Crystal	Space group	System	Method	Result
Ca2CuAg4Ta3	P-4m2	-	ML-DFT-r2SCAN	real part ε_1 of the complex permittivity for 633 nm light -5.8
BiGe4Te5	No. 71	-	ML-DFT-r2SCAN	longitudinal acoustic velocity 3.31 km/s
Ca2Hf3Pt4Sn	No. 115	-	ML-DFT-r2SCAN	imaginary dielectric function ε_2 (interband only) at 1.5 eV 19.5
KCdZn2(BO3)2F	P-31c	-	ML-DFT-r2SCAN	highest Γ-point LO phonon wavenumber 1381 cm-1
Na6Al3Ga3Pd2O16	R-3m	-	ML-DFT-r2SCAN	longitudinal acoustic velocity 7.17 km/s
Ba2O6TeZr	No. 8	at 300 K	ML-DFT-r2SCAN	C_V per unit volume 2.12 MJ/(m³ K)
AgFN8Si4Sr4	No. 104	-	ML-DFT-r2SCAN	vibrational contribution to the free energy at 298 K 50 meV atom⁻¹
Ca4P4Si	No. 137	at 300 K	ML-r2SCAN+rVV10	lattice thermal conductivity κ_L for 100 nm grains 2.99 W/mK
Ba3BiPd3	No. 63	-	ML-DFT-r2SCAN	imaginary dielectric function ε_2 (interband only) at 0.5 eV 33.6
Fe4HfV	No. 123	-	ML-DFT-r2SCAN	minimum plasma frequency 3.31 eV
SrCaS2	R-3m	-	ML-r2SCAN+rVV10	isochoric specific heat capacity (298 K) 0.484 J/(g K)
Cu2DyGe2	No. 129	-	ML-DFT-r2SCAN	ρ_0λ product 15.6 ×10⁻¹⁶ Ω m²
Ba3Ca2Sb4	No. 12	-	ML-r2SCAN+rVV10	modulus of elasticity 47.2 GPa
Rb6Mg2(CO3)4(SO4)	P31m	-	ML-DFT-r2SCAN	vibrational contribution to the free energy at 50 K 86.5 meV atom⁻¹
HfCuZn4	Imm2	-	ML-DFT-r2SCAN	longitudinal acoustic velocity 4.53 km/s
RhSrZn11	No. 66	-	ML-DFT-r2SCAN	mass density 7.20 g/cc